Surrogate-model predictions

| formula | space group | system | functional | remark | result |
|---|---|---|---|---|---|
| hafnon (HfSiO4) | - | aluminum in place of one hafnium atom next to a sodium interstitial | ML-predicted HSE06 | - | binding energy in the neutral charge state 7.09 eV |
| 2H-WS2 | - | first-neighbour pair formed by In at a site normally held by W and the I-on-S substitution | estimated HSE06 | shallow levels aren't counted | CBM-referenced depth of ε(0/-1) 1.43 eV |
| 4H-SiC | P63mc | Bi_Si-Si_i pair | ML-HSE06 | shallow levels aren't counted | location of ε(0/-1) above the valence band edge 2.59 eV |
| GaSb | F-43m | interstitial Hf atoms carrying total charge +4, zinc-blende | surrogate r2SCAN | - | hopping barrier for long-range diffusion 1.66 eV |
| rutile TiO2 | P42/mnm | C_Ti-Re_Ti complex | estimated HSE06 | shallow levels aren't counted | position of the -1/-2 level above the VBM 3.15 eV |
| wurtzite AlN | - | Mo_i, q = +4 | ML-estimated r2SCAN | - | diffusion barrier 2.12 eV |
| β-Si3N4 | - | Sc on Si's site next to Sn on Si's site | estimated HSE06 | - | association energy for Sc_Si(+1) + Sn_Si(0) → Sc_Si–Sn_Si(+1) 0.16 eV |
| Hf0.5Zr0.5O2 in hafnia's polar orthorhombic form, with Hf and Zr in alternate (001) planes | - | nearest-neighbor pair of an O_i interstitial and substitutional yttrium on the zirconium sublattice | surrogate HSE06 | - | binding energy (positive if they attract) (Y_Zr(-1) + O_i(+2) → Y_Zr–O_i(+1)) 0.69 eV |
| wurtzite GaN | P63mc | substitutional F on the N site as a nearest neighbour of the Cu interstitial | surrogate HSE06 | - | reaction energy gain for F_N(+2) + Cu_i(+1) → F_N–Cu_i(+3) -0.84 eV |
| Y2O3 | Ia-3 | vacancy-mediated As diffusion, bixbyite, on O's site, paired with a vacancy of O, charge -1 | ML-estimated r2SCAN | - | activation energy for migration 2.98 eV |
| zinc-blende GaP | - | Cl-on-P substitution paired with substitutional Be on the Ga site at nearest-neighbour distance | ML-HSE06 | shallow levels aren't counted | 0/-1 level relative to the VBM 1.9 eV |
| Al2O3 | C2/m | migration of interstitial silver, θ-phase, charge +2 | estimated r2SCAN | - | diffusion barrier 0.44 eV |
| diamond-cubic Ge | Fd-3m | one Li atom in an interstitial position directly beside one Pt atom in place of a host Ge atom | estimated HSE06 | - | binding energy for all-neutral constituents 0.86 eV |
| InGaZnO4 | P2/m | empty In lattice site paired with the Sc_In substitutional defect at nearest-neighbour distance, an ordered alloy | surrogate HSE06 | - | reaction energy gain for Sc_In(0) + v_In(-3) → Sc_In–v_In(-3) 0.11 eV |
| cubic In2O3 | - | complex of a Co interstitial and an In_i interstitial | estimated HSE06 | shallow levels aren't counted | +4/+2 level, VBM-referenced 2 eV |
| ZnTe | F-43m | complex of C in place of one Te atom and O on the Te site | ML-HSE06 | - | binding energy of the pair in charge state 0 0.22 eV |
| SiGe, ordered as zinc blende (the real alloy is random) | - | B on Si's site next to interstitial Cu | ML-HSE06 | - | binding energy (positive if they attract) (between neutral defects) 1.61 eV |
| zincite (ZnO) | - | nearest-neighbour pair of one Ag atom in place of a host Zn atom and an interstitial Cl atom | estimated HSE06 | - | reaction energy gain for Ag_Zn(-1) + Cl_i(+1) → Ag_Zn–Cl_i(0) 0.91 eV |
| monoclinic HfO2 | P21/c | first-neighbour pair formed by the N_i defect and Lu at a site normally held by Hf | ML-predicted HSE06 | - | binding energy associated with Lu_Hf(-1) + N_i(-1) → Lu_Hf–N_i(-2) -0.07 eV |
| zinc-blende GaAs | - | Nb at a site normally held by Ga and As at an interstitial site on neighbouring sites | ML-HSE06 | - | charge-neutral pair binding energy 1.13 eV |
| ZrO2 | P42/nmc | +2 state of interstitially diffusing Ru, tetragonal | surrogate HSE06 | - | hopping barrier for long-range diffusion 2.69 eV |
| β-Ga2O3 | C2/m | Zn_Ga-Mn_i complex | ML-HSE06 | shallow levels aren't counted | transition level above valence band (+1/0) 3.15 eV |
| MoS2 | P63/mmc | Al interstitial, q = +3, bulk 2H | ML-predicted r2SCAN | - | activation energy for migration 1.22 eV |
| diamond (C) | - | nearest-neighbour pair of substitutional Zn on the C site and an extra Ni atom between lattice sites | estimated HSE06 | - | binding energy of the complex formed via Zn_C(0) + Ni_i(+1) → Zn_C–Ni_i(+1) 3.02 eV |
| tetragonal GeO2 | - | scandium substituting for germanium next to tungsten replacing a germanium atom | ML-predicted HSE06 | - | binding energy when E_F lies at mid-gap 1.16 eV |
| hexagonal BN | - | Li_i-Mn_i pair | ML-predicted HSE06 | - | binding energy associated with Li_i(+1) + Mn_i(0) → Li_i–Mn_i(+1) 0.85 eV |
| hexagonal La2O3 | P-3m1 | Si on La's site next to interstitial vanadium (V, which isn't a vacancy) | ML-estimated HSE | shallow levels aren't counted | E(6+/4+) - E_VBM 1 eV |
| zircon (ZrSiO4) | - | nearest-neighbor pair of substitutional lanthanum on the silicon sublattice and substitutional potassium on the zirconium sublattice | ML-estimated HSE06 | shallow levels aren't counted | -1/-2 level, VBM-referenced 1.69 eV |
| tetragonal rutile SnO2 | - | As_O substitutional defect with Al substituting for Sn as its nearest neighbour | ML-estimated HSE06 | shallow levels aren't counted | position of the +2/0 level above the VBM 2.08 eV |
| α-quartz SiO2 | - | Fe_int carrying total charge 0 | ML-predicted r2SCAN | - | activation energy for migration 0.25 eV |
| bromellite (BeO) | - | complex of S at an O site and a Cr atom at an interstitial site | ML-predicted HSE06 | - | binding energy (attraction positive) for S_O(0) + Cr_i(+3) → S_O–Cr_i(+3) 0.63 eV |
| tetragonal SrTiO3 | - | B occupying one Ti site directly beside As substituting for Sr | ML-predicted HSE06 | shallow levels aren't counted | +2/0 ionization level above the VBM 1.5 eV |